Ga3AlN4 in Pm, no. 6, Cu_Al by ML-DD-RSH-CAM (remark: further charges may be stable) -> (0/−) level relative to the valence band maximum 1.78 eV
Sr2PtGe in P2_1/m, no. 11, (11-1) surface plane by ML-DFT (r2SCAN) -> WF 2.80 eV